## (0 0 1) tetragonal La10Sn4O3 surface (No. 139)
ML-r²SCAN results
work function: 2.5 eV